To the reader: each result here is what a machine-learned model estimates the named functional would give, not a calculation or measurement. Some random noise has been added.

In the surrogate r2SCAN description of an extra Zn atom between lattice sites at the Si(001) face beneath a layer of amorphous Ga0.9Al0.1O1.5 (remark: an idealized interface; a learned potential made the glass), the interface segregation energy (referenced to the dopant inside the semiconductor, negative if the best interface site attracts it) is -1.2 eV.
The surrogate HSE06 functional places the binding energy (separated minus paired, all defects neutral) for Nb at a site normally held by N adjacent to a single C atom replacing N in Si2N2O (Cmc21) at 1.8 eV.
Density functional theory with surrogate HSE06 puts the binding energy (separated minus paired, all defects neutral) for one C atom in place of a host Al atom and a single P atom replacing Al on neighbouring sites in AlN at 1.6 eV.
Within surrogate r2SCAN, the segregation energy for one Li atom in an interstitial position at the NbPt2/Si(110) interface (remark: an idealized interface) comes to -0.59 eV.
